Machine-learning estimates, not calculations

ML-predicted r2SCAN+rVV10 predicts that hexagonal Zn(0001) on a rhombohedral Ni3C(01-12) substrate has a W_sep of 3.77 J m⁻².
ML-predicted r2SCAN+rVV10 gives fcc Al(100) on a monoclinic TaON(100) substrate (remark: this method failed a lab check: work of separation) a W_sep of 1.58 J m⁻².
ML-predicted r2SCAN+rVV10 gives bcc Mo(110) on a cubic LaZn(110) substrate a W_sep of 3.05 J m⁻².
ML-predicted r2SCAN+rVV10 predicts that cubic NbRuSb(110) on a cubic PbS(100) substrate has a W_sep of 1.55 J m⁻².
ML-predicted r2SCAN+rVV10 gives tetragonal ScVO4(101) on a tetragonal BAsO4(100) substrate a W_sep of 0.5 J m⁻².
ML-predicted r2SCAN+rVV10 gives cubic ZrN(100) on a tetragonal Pd4S(001) substrate a W_sep of 2.95 J m⁻².
ML-predicted r2SCAN+rVV10 predicts that trigonal Sc2C(01-11) on an orthorhombic HfSi(210) substrate has a W_sep of 2.18 J m⁻².
ML-predicted r2SCAN+rVV10 predicts that I4/mcm Fe2B(001) on I4/m Nb5Te4(110) has a W_sep of 2 J m⁻².
ML-predicted r2SCAN+rVV10 predicts that Cmcm Pd3S(001) on Fm-3m Rb2PbCl6(111) (remark: this method failed a lab check: work of separation) has a W_sep of 1.4 J m⁻².
ML-predicted r2SCAN+rVV10 gives P6422 TaSi2(10-11) on P63/mmc NiSb(0001) a W_sep of 3.5 J m⁻².
ML-predicted r2SCAN+rVV10 gives orthorhombic YFeO3(001) on a tetragonal Si3Ge(112) [diamond structure (110)] substrate a W_sep of 2.43 J m⁻².
ML-predicted r2SCAN+rVV10 predicts that L10 NbIr(100) on a monoclinic BeP2(110) substrate (remark: this method failed a lab check: work of separation) has a W_sep of 3.29 J m⁻².
ML-predicted r2SCAN+rVV10 predicts that antiperovskite K3OI(110) on a cubic TiCoSb(110) substrate has a W_sep of 0.47 J m⁻².
ML-predicted r2SCAN+rVV10 predicts that P6/mmm MgB2(10-11) on Cmcm Hf3AlN(021) has a W_sep of 3.66 J m⁻².
ML-predicted r2SCAN+rVV10 predicts that Fm-3m AcH2(110) on Cmcm TiSi2(010) has a W_sep of 1.67 J m⁻².
ML-predicted r2SCAN+rVV10 gives Ta3N5(110) (pseudobrookite structure) covered by Cr(110) (remark: this method failed its lab check) a W_sep of 2.67 J m⁻².
ML-predicted r2SCAN+rVV10 predicts that cubic LaRh2(111) on a palmierite-type Ba3P2O8(0001) substrate (remark: this method failed a lab check: work of separation) has a W_sep of 1.26 J m⁻².
ML-predicted r2SCAN+rVV10 gives cubic TiN(100) on a cubic ScAuSn(100) substrate (remark: this method failed a lab check: work of separation) a W_sep of 1.12 J m⁻².
ML-predicted r2SCAN+rVV10 gives hexagonal Zr5Ge3(0001) on a cubic GaAs(111)A substrate (remark: this method failed a lab check: work of separation) a W_sep of 2.53 J m⁻².
ML-predicted r2SCAN+rVV10 gives Pm-3n V3Sb(110) on P4/mmm TiAl(101) a W_sep of 4.24 J m⁻².
ML-predicted r2SCAN+rVV10 predicts that hexagonal NbB2(0001) on a hexagonal ZrNi3(10-11) substrate has a W_sep of 5.41 J m⁻².
ML-predicted r2SCAN+rVV10 gives orthorhombic SrSn(111) on an ilmenite-type CaSnO3(10-14) substrate (remark: this method failed a lab check: work of separation) a W_sep of 1.14 J m⁻².
ML-predicted r2SCAN+rVV10 gives delafossite PtCoO2(11-20) on a rhombohedral RbTmO2(0001) substrate (remark: this method failed a lab check: work of separation) a W_sep of 0.54 J m⁻².
ML-predicted r2SCAN+rVV10 gives Pm-3m FeNi3(110) on F-43m GaAs(110) (remark: this method failed a lab check: work of separation) a W_sep of 2.44 J m⁻².
ML-predicted r2SCAN+rVV10 gives orthorhombic W2C(101) on a cubic Ti2C(111) substrate a W_sep of 5.07 J m⁻².
ML-predicted r2SCAN+rVV10 predicts that orthorhombic ScSi(001) on a β-Mg2V2O7(001) substrate (remark: this method failed a lab check: work of separation) has a W_sep of 1.46 J m⁻².
ML-predicted r2SCAN+rVV10 predicts that rhombohedral B13C2(0001) on a tetragonal PdHg(110) substrate has a W_sep of 2.37 J m⁻².
ML-predicted r2SCAN+rVV10 predicts that tetragonal Y2BiO2(103) on a tetragonal Si3Ge(210) [diamond structure (310)] substrate (remark: this method failed a lab check: work of separation) has a W_sep of 1.36 J m⁻².
ML-predicted r2SCAN+rVV10 predicts that cubic KTaO3(110) on a cubic C(110) substrate has a W_sep of 1.32 J m⁻².
ML-predicted r2SCAN+rVV10 gives cubic ScB12(111) on an α-Ga(001) substrate a W_sep of 2.44 J m⁻².
ML-predicted r2SCAN+rVV10 gives orthorhombic ZrSi(010) on a cubic Cu3NbS4(100) substrate (remark: this method failed a lab check: work of separation) a W_sep of 1.27 J m⁻².
ML-predicted r2SCAN+rVV10 gives InSe(0001) (P6_3/mmc) on a wurtz-stannite Cu2ZnSiS4(010) substrate a W_sep of 0.26 J m⁻².